Predictions of a model fitted to DFT

ML-r2SCAN+rVV10 run on CsP (P2₁2₁2₁, #19), at 300 K finished: κL (isotopically pure) = 0.54 W/mK